formula & symmetry & functional & remark & result \\
\hline
Ag1 Cd2 Ga1 Se4 & Cm & ML-HSE06 with spin-orbit coupling where it matters, over all directions & - & conduction-band effective mass 0.107 m₀ \\
ScNbO$_4$(110) [P2/c] on a Bi$_2$O$_2$Te(103) [I4/mmm] substrate & - & ML-r²SCAN+rVV10 & this method failed a lab check & work of separation W$_{sep}$ 0.81 J/m2 \\
TiCo2Ga on Si(111), with segregated O & - & ML-r²SCAN with HSE06 band edges & this method failed a lab check & n-type Schottky barrier 0.41 eV \\
Bi(01$\bar{1}$2)/ML GeSe junction & - & ML-r²SCAN+rVV10 with HSE06 band edges & this method failed a lab check & n-type Schottky barrier 1.00 eV \\